- γ-Sr2GeSe4, iodine at the selenium position (I_Se): ML-HSE06 (remark: further charges may be stable) E_c − ε(+1/0) 0.64 eV
- ScInMoO6 (Pnc2): ML-r2SCAN reflectance R (hν < E_g) 0.153
- HfZr3Ta2 (C2/m): ML-r2SCAN N(E_F) 1.33 per eV per atom
- rhombohedral Ti3W(AsO4)6 (R3): ML-r2SCAN estimated E_g (direct) 3.18 eV
- hexagonal Ti2Ni5IrPt4 (P63/mmc): ML-r2SCAN minimum plasma frequency 2.19 eV
- monoclinic Ag2Cr3Hf4Si3O24 (C2), calculated at 300 K: ML-r2SCAN thermal-conductivity-weighted median phonon group velocity 1.73 km/s
- monoclinic Zr4CuSi4 (C2/m): ML-r2SCAN C66 107.5 GPa
- tetragonal Sc2SbGa (P4/mmm): ML-r2SCAN reflectance at 450 nm 48.1 %
- Sr6Ga5Y (R-3c), (10-14) surface: ML-r2SCAN direction-averaged surface stress (tensile positive) 0.56 N/m
- Sc(SeO3)Br (P-1): ML-r2SCAN ΔE(VB1–VB2) 0.088 eV
- cubic indium antimonide (110)/sillenite Bi12GeO20(100) stack: ML-r2SCAN+rVV10 minimum atom–atom distance between film and substrate 2.11 Å
- K2UTiO6 (Fm-3m), at 300 K: ML-r2SCAN constant-volume heat capacity 2.57 MJ/(m³ K)
- Rb6CaCl8 (R-3): ML-r2SCAN shifted to the HSE06 gap+SOC Abbe number (ν_d) 47.9
- CaSiHgCO6 (R-3): ML-r2SCAN shifted to the HSE06 gap+SOC maximum theoretical PV efficiency for a 0.5-micrometer-thick absorber (direct absorption only) 0.1 %
- hexagonal FeZr27Te26 (P-6m2): ML-r2SCAN N(E_F) 0.369 per eV per atom
- Y2Fe4AlRu3 (P-4m2): ML-r2SCAN plasmonic figure of merit −ε′/ε″ at 633 nm 0.05
- SrPt(SbO3)2 (P21/c): ML-HSE06 reflectance R (hν < E_g) 0.134
- orthorhombic Ag2MgSiS4 (Pmn21), silver antisite on the magnesium site (Ag_Mg): ML-r2SCAN with HSE06 band edges (remark: further charges may be stable) E_c − ε(0/-1) 2.36 eV
- cubic Bi2Fe3O9 (I23): ML-r2SCAN maximum on-site magnetic moment 3.60 Bohr magnetons
- orthorhombic Y6CrZn5 (Cmmm): ML-r2SCAN estimated SOC-corrected band gap 0.01 eV
- Na8MnCoH13 (P-1): ML-r2SCAN spacing between the uppermost valence band and the next one of like spin 0.066 eV
- rhombohedral Co4NiIr5 (R3m): ML-r2SCAN calculated density 16.4 g/cc
- Ca3In2Sn (Cmmm): ML-r2SCAN N(E_F) 0.379 per eV per atom
- amorphous Bi32Sn28Ga24Zn16 oxide: ML-r2SCAN with HSE06's shift (remark: a learned potential made the glass; this method failed a lab check) n(633 nm) 2.154